Machine-learning estimates, not calculations

We ran surrogate r2SCAN on Fe migration by the interstitial mechanism in GeO2 [P42/mnm] (rutile, charge 0) and found that its migration enthalpy is 0.34 eV.
We ran estimated r2SCAN on the Zr interstitial with charge +4 in BeO (wurtzite) and found that its diffusion barrier is 2.79 eV.
When the interstitial N atom, q = 0 in BAs (zinc-blende) is calculated with estimated HSE06, the hopping barrier for long-range diffusion is 1.62 eV.
When interstitial Pt atoms in the +1 charge state in SnO [P4/nmm] (tetragonal) is calculated with estimated HSE06, the migration barrier is 0.87 eV.
When S(i) in charge state -2 in zinc-blende InP is calculated with ML-predicted HSE06, the migration barrier is 1.18 eV.
When vacancy-mediated Ta diffusion in ZnTe [F-43m] (zinc-blende, on Zn's site, paired with a vacancy of Zn, charge -2) is calculated with surrogate HSE06, the long-range migration barrier is 1.63 eV.
We ran surrogate r2SCAN on Ga_int with charge -1 in orthorhombic Si2N2O and found that its energy barrier for diffusion (excluding formation) is 0.77 eV.
We ran surrogate r2SCAN on interstitial As diffusion in Y2O3 [Ia-3] (bixbyite, charge +1) and found that its migration barrier is 1.11 eV.
We ran ML-estimated r2SCAN on Ca migration by the vacancy mechanism in ZrN [Fm-3m] (rock-salt, on N's site, paired with a vacancy of N) and found that its migration barrier is 3.57 eV.
We ran ML-predicted DFT-r2SCAN on vanadium migration by the interstitial mechanism in Ga2O3 [C2/m] (β-phase, charge +2) and found that its migration barrier is 0.89 eV.
We ran surrogate HSE06 on Se interstitial [+2] in Al2O3 (θ-phase) and found that its migration energy is 0.63 eV.
We ran ML-HSE06 on vanadium hopping between interstitial positions in ZrO2 [P4_2/nmc, no. 137] (tetragonal, q = +3) and found that its migration barrier is 2.16 eV.
When Se(O) diffusing via V(O) in charge state 0 in HfO2 [Pca21] (polar orthorhombic) is calculated with ML-predicted HSE06, the migration barrier is 3.06 eV.
We ran ML-r2SCAN on the Ba interstitial carrying total charge +2 in SiC (3C) and found that its activation energy for migration is 2.25 eV.
When mobile interstitial B in charge state +1 in Hf0.5Zr0.5O2 in hafnia's polar orthorhombic form, with Hf and Zr in alternate (001) planes is calculated with ML-estimated r2SCAN, the migration energy is 1.2 eV.
We ran ML-estimated HSE06 on Y(Ti) diffusing via V(Ti) with charge -5 in TiO2 (rutile) and found that its migration barrier is 1.97 eV.
When interstitial Ta in charge state +2 in garnet Y3Al5O12 is calculated with surrogate HSE06, the kinetic barrier to long-range diffusion is 1.38 eV.
We ran surrogate r2SCAN on the +6 state of the W interstitial in ZnSe (zinc-blende) and found that its migration barrier is 2.06 eV.
When Ru on interstitial sites in charge state +2 in cubic BN is calculated with ML-estimated HSE06, the kinetic barrier to long-range diffusion is 3.27 eV.
When substitutional Mn on the Si sublattice diffusing with a Si vacancy [0] in silicon is calculated with ML-predicted HSE06, the kinetic barrier to long-range diffusion is 1.45 eV.
We ran estimated r2SCAN on the +3 state of interstitial Co atoms in AlN (wurtzite) and found that its migration energy is 2.66 eV.
We ran estimated HSE06 on Pd interstitial carrying total charge 0 in WS2 (bulk 2H) and found that its energy barrier for diffusion (excluding formation) is 0.82 eV.
We ran surrogate r2SCAN on migration of interstitial Mn in Cu2O [Pn-3m] (cuprite, charge +2) and found that its migration enthalpy is 0.53 eV.
When Ga(i) in charge state +1 in AlAs [F-43m] (zinc-blende) is calculated with surrogate r2SCAN, the energy barrier for diffusion (excluding formation) is 1.22 eV.
We ran surrogate r2SCAN on interstitially diffusing Ga carrying total charge +3 in ZrSiO4 [I41/amd] (zircon-type) and found that its rate-limiting migration barrier is 0.31 eV.
We ran surrogate r2SCAN on the 0 state of the S interstitial in zinc-blende CdTe and found that its kinetic barrier to long-range diffusion is 0.57 eV.
We ran surrogate r2SCAN on boron migration by the vacancy mechanism in ZnO [P63mc] (wurtzite, on Zn's site, paired with a vacancy of Zn, charge -1) and found that its migration enthalpy is 2.03 eV.
We ran estimated r2SCAN on Y-site Be with an adjacent Y vacancy, q = -4 in YOF [R-3m] (rhombohedral) and found that its diffusion barrier is 2.44 eV.
When P on O moving with a neighbouring V_O [+1] in SiO2 (α-quartz) is calculated with surrogate r2SCAN, the activation energy for migration is 3.9 eV.
When F(i) in fluorite-type NiSi2 is calculated with estimated r2SCAN, the long-range migration barrier is 0.74 eV.
When the interstitial W atom, q = 0 in zinc-blende GaSb is calculated with surrogate HSE06, the migration barrier is 1.18 eV.
We ran ML-r2SCAN on Ta on interstitial sites with charge +2 in In2O3 [Ia-3] (bixbyite) and found that its migration enthalpy is 1.72 eV.